Surrogate-model predictions

Calculations on tetragonal CoPt(101) deposited on orthorhombic PdGe(101) with surrogate r2SCAN+rVV10 yield a work of separation (WoS) of 3.31 J m-2.

With surrogate r2SCAN+rVV10, we obtain for Pm-3m MgAg(110) on Pnnm Ti2Se(100) a work of separation (WoS) of 2.13 J m-2.

Calculations on cubic Xe(111) deposited on wurtz-stannite Cu₂CdSiS₄(010) with surrogate r2SCAN+rVV10 yield a work of separation (WoS) of 0.21 J m-2.

With surrogate r2SCAN+rVV10, we obtain for Fm-3m Pt(111) on I4/mmm Y2BiO2(101) a work of separation (WoS) of 2.18 J m-2.

With surrogate r2SCAN+rVV10, we obtain for tetragonal Pb₂ZrTiO₆(100) [perovskite (110)] deposited on tetragonal LaOF(100) a work of separation (WoS) of 1.43 J m-2.

Calculations on C15 YPt₂(110) deposited on rhombohedral RbLaSe₂(11-20) with surrogate r2SCAN+rVV10 (remark: this method failed a lab check: work of separation) yield a work of separation (WoS) of 1.14 J m-2.

With surrogate r2SCAN+rVV10, we obtain for tetragonal Nb₅Se₄(100) deposited on cubic LaSn₃(110) a work of separation (WoS) of 0.93 J m-2.

With surrogate r2SCAN+rVV10, we obtain for Fm-3m Mg2Si(110) on Pnma LaGaO3(100) a work of separation (WoS) of 1.64 J m-2.

Calculations on R-3m CuRhO2(10-14) on R-3m RbErO2(0001) with surrogate r2SCAN+rVV10 yield a work of separation (WoS) of 0.76 J m-2.

With surrogate r2SCAN+rVV10, we obtain for trigonal HfSe₂(0001) deposited on tetragonal RbAlF₄(100) a work of separation (WoS) of 0.21 J m-2.

Calculations on cubic ZrRh₃(100) deposited on cubic CoSi₂(111) with surrogate r2SCAN+rVV10 yield a work of separation (WoS) of 4.53 J m-2.

With surrogate r2SCAN+rVV10, we obtain for bcc V(100) deposited on rhombohedral BaTiO₃(11-20) (remark: this method failed a lab check: work of separation) a work of separation (WoS) of 2.19 J m-2.

Calculations on cubic MgAg(100) deposited on NiAs-type RhTe(10-10) with surrogate r2SCAN+rVV10 yield a work of separation (WoS) of 1.5 J m-2.

With surrogate r2SCAN+rVV10, we obtain for P63/mmc Zr(0001) on P63mc CdS(10-10) (remark: this method failed a lab check: work of separation) a work of separation (WoS) of 2.32 J m-2.

With surrogate r2SCAN+rVV10, we obtain for monoclinic ZnSiO₃(100) deposited on monoclinic La₂Si₂O₇(001) a work of separation (WoS) of 1.74 J m-2.

Calculations on cubic NiMnSb(110) deposited on cubic TiN(100) with surrogate r2SCAN+rVV10 yield a work of separation (WoS) of 1.69 J m-2.

With surrogate r2SCAN+rVV10, we obtain for cubic LiCl(100) deposited on cubic BaS(100) a work of separation (WoS) of 0.35 J m-2.

With surrogate r2SCAN+rVV10, we obtain for Fm-3m PaN(111) on Pm-3m Cu3Au(111) a work of separation (WoS) of 3.36 J m-2.

With surrogate r2SCAN+rVV10, we obtain for cubic PtAl(100) deposited on tetragonal CuInSe₂(110) (remark: this method failed a lab check: work of separation) a work of separation (WoS) of 1.12 J m-2.

Calculations on orthorhombic W₂C(010) deposited on hexagonal Nb₅N₆(0001) with surrogate r2SCAN+rVV10 yield a work of separation (WoS) of 2.79 J m-2.

Calculations on I4/mmm NbGa3(101) on Ima2 Ca2Al2O5(010) with surrogate r2SCAN+rVV10 (remark: this method failed a lab check: work of separation) yield a work of separation (WoS) of 1.37 J m-2.

With surrogate r2SCAN+rVV10, we obtain for R-3c LaCuO3(11-20) on R-3c Ga2O3(01-12) (remark: this method failed a lab check: work of separation) a work of separation (WoS) of 1.2 J m-2.

With surrogate r2SCAN+rVV10, we obtain for hexagonal YGa₂(0001) deposited on cubic TiRu(110) a work of separation (WoS) of 3.3 J m-2.

Calculations on cubic Pd₁₆S₇(110) deposited on cubic TiRu(110) with surrogate r2SCAN+rVV10 yield a work of separation (WoS) of 3.92 J m-2.